{"formula": "monoclinic Na3Y2PuO6", "sg": "C2/m, no. 12", "xc": "ML-r2SCAN shifted to the HSE06 gap", "birefringence at long wavelengths": 0.119}
{"formula": "orthorhombic SrYAuTeSe2", "sg": "Cmcm, no. 63", "xc": "ML-r2SCAN shifted to the HSE06 gap + SOC", "birefringence at long wavelengths": 0.106}
{"formula": "triclinic CsCrSn2Cl8", "sg": "P-1, no. 2", "xc": "ML-r2SCAN+U+rVV10 shifted to the HSE06 gap", "birefringence at long wavelengths": 0.093}
{"formula": "CaCo(PO4)2", "sg": "R-3", "xc": "ML-r2SCAN+U shifted to the HSE06 gap", "birefringence at long wavelengths": 0.094}